a Na(110) coating on fluorite-structured ThO2(110) was studied in ML-r2SCAN+rVV10 (remark: this method failed a lab check), where its ideal work of separation equals 0.8 J/m².
Cu(001) on HfSi2(101) (C49 structure) was studied in ML-r2SCAN+rVV10 (remark: this method failed a lab check), where its ideal work of separation equals 3.1 J/m².